Surrogate-model predictions

compound & method & remark & result \\
\hline
Pm-3m TiRu(111) on Fm-3m Cu(110) & ML-estimated r²SCAN+rVV10 & - & ideal work of separation (W$_{sep}$) 3.9 J m-2 \\
P-31m CaSb2O6(10-11) on Cmcm KCuO2(010) & ML-estimated r²SCAN+rVV10 & - & ideal work of separation (W$_{sep}$) 0.3 J m-2 \\
rock-salt TbAs(100)/hexagonal SrAg$_{5}$(0001) interface & ML-estimated r²SCAN+rVV10 & - & ideal work of separation (W$_{sep}$) 1.5 J m-2 \\
trigonal HfS$_{2}$(0001)/cubic SiC$_{2}$N$_{4}$(111) interface & ML-estimated r²SCAN+rVV10 & - & ideal work of separation (W$_{sep}$) 0.6 J m-2 \\
FeB-structured HfSi(111) with an AgMg(110) overlayer & ML-estimated r²SCAN+rVV10 & this method has passed no lab check, and failed one on pairs that react & separation work 2.1 J m-2 \\
La(111) on Ni2Si(100) (Co2Si structure) & ML-estimated r²SCAN+rVV10 & this method has passed no lab check, and failed one on pairs that react & separation work 3.2 J m-2 \\
orthorhombic Rb$_{2}$S$_{3}$(010)/orthorhombic AlGaN$_{2}$(100) [wurtzite (11-20)] interface & ML-estimated r²SCAN+rVV10 & - & ideal work of separation (W$_{sep}$) 0.7 J m-2 \\
cubic FeRh(100)/cubic Rb$_{2}$TeCl$_{6}$(111) interface & ML-estimated r²SCAN+rVV10 & this method failed a lab check: work of separation & ideal work of separation (W$_{sep}$) 1.9 J m-2 \\
fcc Cu(100)/tetragonal W$_{2}$B(211) interface & ML-estimated r²SCAN+rVV10 & - & ideal work of separation (W$_{sep}$) 3.9 J m-2 \\
chalcopyrite CuInTe$_{2}$(110)/cubic GaN(110) interface & ML-estimated r²SCAN+rVV10 & - & ideal work of separation (W$_{sep}$) 1.1 J m-2 \\
hexagonal Ti$_{2}$GaC(0001)/hexagonal BeO(0001)B interface & ML-estimated r²SCAN+rVV10 & this method failed a lab check: work of separation & ideal work of separation (W$_{sep}$) 3 J m-2 \\
I4/m Nb5Te4(100) on F-43m BN(110) & ML-estimated r²SCAN+rVV10 & this method failed a lab check: work of separation & ideal work of separation (W$_{sep}$) 0.3 J m-2 \\